Estimates, from a fitted model

Columns: ML-estimated volume per atom [Å³]; ML-estimated point of fusion [kelvin]; ML-estimated elastic modulus E [gigapascals]; ML-estimated enthalpy of formation [eV/atom]; ML-estimated heat conductivity [W/mK]
ErPt₅Pb₈ is 24, 1136, 76, -0.40, 10
CrYb₃Tl₃Ge₂ is 24, 1152, 66, -0.45, 2.7
CsCaBe₂B₂O₆F is 12.2, 1480, 102, -3.02, 2.3
Co₄Ga₁₄Tm₅ is 17.0, 1329, 153, -0.56, 18
Sc₅Fe₂Cd₄ is 19.9, 1230, 103, -0.28, 17
Bi3Se4ClO12 is 16.0, 890, 52, -1.08, 0.9
Ca0.3Pr1.7CoO4 is 13.0, 1954, 165, -2.94, 2.1
PH₁₀C₃I is 12.4, 337, 10.3, -0.16, 2.2
Ge₂B₂Te₂CuO₁₄ is 12.3, 1177, 96, -1.67, 5.1
CdGa₂Se₂O₂ is 19.7, 1341, 66, -1.33, 2.3
Ba₆LaClO₇ is 22, 1889, 80, -3.03, 0.9
Au₂GaRu is 15.3, 1213, 128, -0.09, 20
NaLiO is 11.0, 1261, 100, -1.74, 6.3
H₄Sr₆SeP₂ is 23, 1472, 70, -1.14, 2.0
H₆SnC₄S₆ [P2₁/c] is 15.9, 462, 14.3, -0.01, 1.9
Na₂NiPHO₃F₄ is 11.4, 924, 67, -2.43, 1.7